Machine-learning estimates, not calculations

According to ML-r2SCAN, diffusing N interstitials, q = +1 in 4H-SiC has an energy barrier for diffusion (excluding formation) of 2.52 eV.

According to estimated r2SCAN, the 0 state of the Fe interstitial in garnet Y3Al5O12 has a rate-limiting migration barrier of 0.47 eV.

At the surrogate r2SCAN level, interstitially diffusing In in charge state +1 in BeO [P63mc] (wurtzite) shows a migration energy of 1.09 eV.

At the surrogate r2SCAN level, Ag hopping via vacancies in TiO2 [P42/mnm] (rutile, on Ti's site, paired with a vacancy of Ti, charge -6) shows a rate-limiting migration barrier of 1.71 eV.